Estimates for ideal, clean interfaces

ML-predicted r2SCAN+rVV10 predicts that ScNi2(110) (Fd-3m) covered by BaMoO3(110) (Pm-3m) has a work of separation of 2.2 J/m².

ML-predicted r2SCAN+rVV10 gives LaCuOS(001) (P4/nmm) covered by LuNiSb(100) (F-43m) a work of separation of 1.8 J/m².

ML-predicted r2SCAN+rVV10 predicts that Bi2Ru2O7(111) (Fd-3m) covered by YB4(100) (P4/mbm) has a work of separation of 3.4 J/m².

ML-predicted r2SCAN+rVV10 predicts that Pbam Bi2Al4O9(001) on Fm-3m MgSe(100) has a work of separation of 0.7 J/m².

ML-predicted r2SCAN+rVV10 gives ZnSiN2(010) (Pna21) covered by BeS(110) (F-43m) a work of separation of 1 J/m².

ML-predicted r2SCAN+rVV10 gives InGaN2(010) (Pmc21) [wurtzite (10-10)] covered by YSi2(11-20) (P6/mmm) (remark: this method failed a lab check: work of separation) a work of separation of 2 J/m².

ML-predicted r2SCAN+rVV10 gives BaCu2S2(001) (Pnma) covered by KLaTe2(0001) (R-3m) a work of separation of 0.7 J/m².

ML-predicted r2SCAN+rVV10 gives CdSe(100) (F-43m) covered by CuAlS2(110) (I-42d) a work of separation of 0.7 J/m².

ML-predicted r2SCAN+rVV10 gives P63/mmc Zr2InN(0001) on Pna21 MgGeN2(100) (remark: this method failed a lab check: work of separation) a work of separation of 3 J/m².

ML-predicted r2SCAN+rVV10 gives TeO2(101) (P41212) covered by TaNi3(001) (Pmmn) (remark: this method failed a lab check: work of separation) a work of separation of 1.8 J/m².

ML-predicted r2SCAN+rVV10 predicts that HfTe2(0001) (P-3m1) covered by Gd2BiO2(101) (I4/mmm) has a work of separation of 0.6 J/m².

ML-predicted r2SCAN+rVV10 predicts that Fm-3m LiBr(100) on F-43m GaSb(100) has a work of separation of 0.2 J/m².

ML-predicted r2SCAN+rVV10 predicts that P63/mmc Sm(0001) on P4/mmm MnIr(110) has a work of separation of 3.4 J/m².

ML-predicted r2SCAN+rVV10 predicts that I4/mmm Gd2BiO2(101) on Im-3m V(110) has a work of separation of 2.7 J/m².

ML-predicted r2SCAN+rVV10 gives Cu3Au(100) (Pm-3m) covered by TaSi2(10-11) (P6422) a work of separation of 3.4 J/m².

ML-predicted r2SCAN+rVV10 gives Re(0001) (P63/mmc) covered by Ac(100) (Fm-3m) a work of separation of 3 J/m².

ML-predicted r2SCAN+rVV10 predicts that 4H SiC(0001)B covered by AlN(0001)B (P63mc) has a work of separation of 3.5 J/m².

ML-predicted r2SCAN+rVV10 gives BeS(110) (F-43m) covered by FeNi3(111) (Pm-3m) (remark: this method failed a lab check: work of separation) a work of separation of 1.4 J/m².

ML-predicted r2SCAN+rVV10 gives NbAs(101) (I41md) covered by CaTi2O4(001) (Cmcm) a work of separation of 1.7 J/m².

ML-predicted r2SCAN+rVV10 gives NaNO3(10-11) (R-3c) covered by RbO(011) (Immm) a work of separation of 0.5 J/m².

ML-predicted r2SCAN+rVV10 predicts that Tl2PtCl6(100) (Fm-3m) covered by AuI(001) (P42/ncm) has a work of separation of 0.2 J/m².

ML-predicted r2SCAN+rVV10 predicts that the ζ-Fe2N-type V2C(110)/Pt(001) interface (remark: this method has passed no lab check, and failed one on pairs that react) has a work of separation of 5.3 J/m².

ML-predicted r2SCAN+rVV10 predicts that SrS(100) (Fm-3m) covered by TiS2(0001) (P-3m1) has a work of separation of 0.4 J/m².

ML-predicted r2SCAN+rVV10 predicts that LiNbO2(0001) (P63/mmc) covered by Sn(101) (I41/amd) (remark: this method failed a lab check: work of separation) has a work of separation of 0.8 J/m².